Estimates from a network trained on simulations for possibly hypothetical materials (not first-principles results):

* PbSe (100) covered by SrSnO3 (010): ML-r²SCAN+rVV10 with HSE06 band edges valence band offset Ev(SrSnO3) − Ev(PbSe) -2.86 eV
* BP (110) covered by ZnSe2 (100), coincidence cell 3: ML-r²SCAN+rVV10 with HSE06 band edges valence band offset Ev(ZnSe2) − Ev(BP) 0.16 eV
* BAs (111)B covered by CoF2 (100): ML-r²SCAN+rVV10 with HSE06 band edges valence band offset Ev(CoF2) − Ev(BAs) -2.49 eV
* RuAs2 (001) covered by ZrSiO4 (100): ML-r²SCAN+rVV10 with HSE06 band edges valence band offset Ev(ZrSiO4) − Ev(RuAs2) -3.89 eV
* Si (100) covered by CaSO4 (100), coincidence cell 2: ML-r²SCAN+rVV10 with HSE06 band edges valence band offset Ev(CaSO4) − Ev(Si) -4.65 eV
* ScNbO4 (010) covered by CaS (100): ML-r²SCAN+rVV10 with HSE06 band edges valence band offset Ev(CaS) − Ev(ScNbO4) 2.41 eV
* Ca2Ge (100) covered by AlP (110), coincidence cell 2: ML-r²SCAN+rVV10 with HSE06 band edges valence band offset Ev(AlP) − Ev(Ca2Ge) -1.56 eV
* ScAlN2 (010) [wurtzite (10-10)] covered by TiPtGe (100), coincidence cell 2: ML-r²SCAN+rVV10 with HSE06 band edges valence band offset Ev(TiPtGe) − Ev(ScAlN2) 1.92 eV